Read every value below as a machine-learned estimate of what the stated method would give, not as a calculation or measurement. Some random noise has been added.

As for a defect pair in Si (Fd-3m) with Ru on the Si sublattice next to Mo at a site normally held by Si, the neutral-pair binding energy with estimated HSE06 comes out at 0.68 eV.
Q: What is the estimated HSE06 binding energy (neutral pair relative to its separate neutral parts, positive if bound) for the N_i defect in the first coordination shell of vanadium at an interstitial site in germanium? A: about 2.2 eV.
The table lists the estimated HSE06 interstitial detachment energy (cost of moving the added interstitial far from the cluster, all species neutral) for the vacancy-centred Te3V cluster in Ge (Fd-3m) after capturing the Zn_i defect as 2.1 eV.
With the estimated HSE06 functional, the neutral binding energy (referenced to the two isolated neutral defects, positive if pairing is favoured) for Na substituting for Si paired with the Cd-on-Si substitution at nearest-neighbour distance in silicon works out to 1.7 eV.
